# A fitted model's guesses for possibly hypothetical materials

ML-HSE06 hybrid DFT run on AgReMnCa3O9 [C2] finished: predicted energy gap = 1.7 eV
ML-GW (G0W0@r²SCAN) run on Ca3SC [Pm-3m] finished: predicted energy gap = 1.3 eV
ML-HSE06 hybrid DFT run on Mg20Sb13 [C2/m] finished: predicted energy gap = 0.0 eV
ML-HSE06 hybrid DFT run on InLaMgO4 [Imma] finished: predicted energy gap = 3.8 eV
ML-HSE06 hybrid DFT run on Ce2KN3 [P63/mmc] finished: predicted energy gap = 2.5 eV
ML-HSE06 hybrid DFT run on FeMn2Mg2P3 [P63/mmc] finished: predicted energy gap = 0.0 eV
ML-HSE06 hybrid DFT run on Ra4SeS3 [P2/m] finished: predicted energy gap = 3.1 eV
ML-HSE06 hybrid DFT run on Ti2Ga2La8O19 [Pm] finished: predicted energy gap = 4.8 eV
ML-HSEsol run on In10Te4Se5S6 [I41md] finished: predicted energy gap = 2.3 eV
ML-HSE06 hybrid DFT run on Rh2GeIn [P4/mmm] finished: predicted energy gap = 0.0 eV
ML-HSE06 hybrid DFT run on Y4RhBr5 [C2/m] finished: predicted energy gap = 0.0 eV
ML-DD-RSH-CAM with spin-orbit coupling run on Tl5Ag5Se4S6 [I-42d] finished: predicted energy gap = 0.5 eV